These calculated values have been blurred a little, so none is exact.

For trigonal Ag<sub>2</sub>BaS<sub>2</sub>(0001) deposited on orthorhombic CsO(010), the approximate r2SCAN+rVV10 with HSE06 band edges electron barrier from CsO into Ag<sub>2</sub>BaS<sub>2</sub> is about -2.5 eV.
Entry for tetragonal SrO<sub>2</sub>(001) deposited on cubic SrTiO<sub>3</sub>(100): approximate r2SCAN+rVV10 with HSE06 band edges electron barrier from SrTiO<sub>3</sub> into SrO<sub>2</sub> = 1.20 eV.
Approximate r2SCAN+rVV10 with HSE06 band edges predicts the electron barrier from GaSb into GeO<sub>2</sub> for P42/mnm GeO2(110) on F-43m GaSb(110) to be -0.31 eV.
For trigonal La<sub>2</sub>O<sub>2</sub>Se(01-11) deposited on monoclinic Ba<sub>3</sub>P<sub>14</sub>(10-1), the electron barrier from Ba<sub>3</sub>P<sub>14</sub> into La<sub>2</sub>O<sub>2</sub>Se at the approximate r2SCAN+rVV10 with HSE06 band edges level of theory is 0.18 eV.
Entry for F-43m AlP(110) on I-42d AgGaS2(101): approximate r2SCAN+rVV10 with HSE06 band edges electron barrier from AgGaS<sub>2</sub> into AlP = about 0.10 eV.
The approximate r2SCAN+rVV10 with HSE06 band edges prediction for the electron barrier from CaZn<sub>2</sub>P<sub>2</sub> into La<sub>2</sub>O<sub>3</sub> of trigonal La<sub>2</sub>O<sub>3</sub>(0001) deposited on trigonal CaZn<sub>2</sub>P<sub>2</sub>(0001) is about 0.38 eV.
Approximate r2SCAN+rVV10 with HSE06 band edges | monoclinic In<sub>6</sub>S<sub>7</sub>(101) deposited on InSe(0001) (P-6m2) | electron barrier from InSe into In<sub>6</sub>S<sub>7</sub> | about 1.1 eV
Approximate r2SCAN+rVV10 with HSE06 band edges predicts the electron barrier from NaScO<sub>2</sub> into ZnO for P63mc ZnO(0001)A on R-3m NaScO2(0001) to be -2.54 eV.
For the electron barrier from InGaSb<sub>2</sub> into Dy<sub>2</sub>O<sub>3</sub> for C-type Dy<sub>2</sub>O<sub>3</sub>(110) deposited on tetragonal InGaSb<sub>2</sub>(112) [zincblende (110)] (remark: 4f levels left out), the approximate r2SCAN+rVV10 with HSE06 band edges value is about 2.54 eV.
As for hexagonal CdS(11-20) deposited on orthorhombic Y<sub>3</sub>TaO<sub>7</sub>(110), the electron barrier from Y<sub>3</sub>TaO<sub>7</sub> into CdS with approximate r2SCAN+rVV10 with HSE06 band edges comes out at about -1.58 eV.
The approximate r2SCAN+rVV10 with HSE06 band edges electron barrier from Y<sub>2</sub>MoO<sub>6</sub> into CuInS<sub>2</sub> for tetragonal CuInS<sub>2</sub>(103) deposited on monoclinic Y<sub>2</sub>MoO<sub>6</sub>(110) is -0.3 eV.
Evaluating the electron barrier from IrF<sub>3</sub> into InP for cubic InP(110) deposited on rhombohedral IrF<sub>3</sub>(10-14) with approximate r2SCAN+rVV10 with HSE06 band edges gives -1.42 eV.
The entry for TiO<sub>2</sub>(112) (I4<sub>1</sub>/amd) deposited on pyrochlore La<sub>2</sub>Sn<sub>2</sub>O<sub>7</sub>(100) records the approximate r2SCAN+rVV10 with HSE06 band edges electron barrier from La<sub>2</sub>Sn<sub>2</sub>O<sub>7</sub> into TiO<sub>2</sub> as 0.52 eV.
